Machine-learning estimates, not calculations

baddeleyite-type HfO2, Lu_Hf–N_i / ML-HSE06 (remark: shallow levels aren't counted) / transition level ε(-/2-) measured from the VBM: 2.87 eV
h-BN [P63/mmc, No. 194], Fe_B–Cr_i / ML-estimated HSE06 (remark: shallow levels aren't counted) / transition level ε(2+/+) measured from the VBM: 0.29 eV
β-Ga2O3, Li_Ga–v_Ga / surrogate HSE06 (remark: shallow levels aren't counted) / transition level ε(0/-) measured from the VBM: 1.77 eV
monoclinic ordered Hf0.5Zr0.5O2 [Pc, No. 7], La_Hf–v_Hf, an ordered alloy / ML-estimated HSE06 (remark: shallow levels aren't counted) / transition level ε(0/-) measured from the VBM: 1.09 eV
diamond cubic Si [Fd-3m, No. 227], Ag_Si–v_Si / ML-HSE06 (remark: shallow levels aren't counted) / transition level ε(-/2-) measured from the VBM: 1.1 eV
monoclinic ZrO2, Ta_Zr–W_Zr / ML-predicted HSE06 (remark: shallow levels aren't counted) / transition level ε(3+/2+) measured from the VBM: 2.82 eV
diamond-cubic Ge, Ag_Ge–Sn_Ge / surrogate HSE06 (remark: shallow levels aren't counted) / transition level ε(-/2-) measured from the VBM: 0.67 eV
wurtzite GaN [P63mc, No. 186], Ag_Ga–Li_i / ML-predicted HSE06 (remark: shallow levels aren't counted) / transition level ε(0/-) measured from the VBM: 1.03 eV
wurtzite ZnO [P63mc], Na on Zn's site next to Ta on Zn's site / estimated HSE06 (remark: shallow levels aren't counted) / transition level ε(2+/+) measured from the VBM: 2.17 eV
rutile (TiO2), C_O–Ga_Ti / ML-estimated HSE06 (remark: shallow levels aren't counted) / transition level ε(3+/3-) measured from the VBM: 2.73 eV
theta-Al2O3 [C2/m, No. 12], Cu_i–Mn_i / surrogate HSE06 (remark: shallow levels aren't counted) / transition level ε(3+/2+) measured from the VBM: 2.19 eV
hexagonal La2O3 [P-3m1], Si on La's site next to Ta on La's site / estimated HSE06 (remark: shallow levels aren't counted) / transition level ε(+/-) measured from the VBM: 4.64 eV
hafnon (HfSiO4), As_O–Si_Hf / estimated HSE06 (remark: shallow levels aren't counted) / transition level ε(0/-) measured from the VBM: 3.16 eV
cubic AlAs, Ag_Al–Be_Al / ML-predicted HSE06 (remark: shallow levels aren't counted) / transition level ε(-/2-) measured from the VBM: 0.84 eV
4H-SiC, molybdenum on the carbon site adjacent to vanadium on the silicon site / ML-estimated HSE06 (remark: shallow levels aren't counted) / transition level ε(0/-) measured from the VBM: 2.83 eV
fluorite CeO2, Ti_Ce–v_Ce / estimated HSE06 (remark: shallow levels aren't counted) / transition level ε(2-/4-) measured from the VBM: 1.64 eV
2H-WSe2 [P63/mmc, No. 194], Be_W–N_Se / ML-HSE06 (remark: shallow levels aren't counted) / transition level ε(2-/3-) measured from the VBM: 1.16 eV
CuAu-I ordered In0.5Ga0.5As, Nb_In–Mn_i, an ordered alloy / ML-predicted HSE06 (remark: shallow levels aren't counted) / transition level ε(+/0) measured from the VBM: 0.55 eV
tetragonal GeO2, Ti_Ge–Cr_i / surrogate HSE06 (remark: shallow levels aren't counted) / transition level ε(2+/+) measured from the VBM: 2.58 eV
cubic Y2O3, Mg_Y–Zn_Y / estimated HSE06 (remark: shallow levels aren't counted) / transition level ε(0/-) measured from the VBM: 1.47 eV
zinc-blende InP [F-43m, No. 216], O_P–v_In / surrogate HSE06 (remark: shallow levels aren't counted) / transition level ε(0/-) measured from the VBM: 0.43 eV
MgO [Fm-3m], C on Mg's site next to Sr on Mg's site / estimated HSE06 (remark: shallow levels aren't counted) / transition level ε(-/2-) measured from the VBM: 5.59 eV
α-quartz SiO2, Be_Si–Sc_Si / estimated HSE06 (remark: shallow levels aren't counted) / transition level ε(2-/3-) measured from the VBM: 4.81 eV
wurtzite BeO [P63mc], B on Be's site next to Si on Be's site / ML-HSE06 (remark: shallow levels aren't counted) / transition level ε(+/-) measured from the VBM: 7.06 eV